# Predictions of a model fitted to DFT for materials that may not exist (not first-principles results)

an ML model of a dielectric-dependent hybrid with spin–orbit coupling gives a K0.5Na0.5NbO3/La0.5Bi0.5ScO3 heterostructure on a (001) SrHfO3 substrate (remark: this method failed a lab check) an Ec(La0.5Bi0.5ScO3) - Ec(K0.5Na0.5NbO3) of 1.47 eV.

ML-r²SCAN+rVV10 with HSE06 band edges gives a film of Ru(0001) on rutile-type TiO2(100) an n-type Schottky barrier of 0.50 eV.

ML-r2SCAN meta-GGA gives a NbI(10-11) slab (P6_3/mmc, No. 194) an E_surf of 0.04 J m⁻².

ML-r2SCAN meta-GGA gives amorphous ZrO2 with a BeSi3 overlayer (remark: a learned potential made the glass; this method failed a lab check) a metal gate effective work function of 3.74 eV.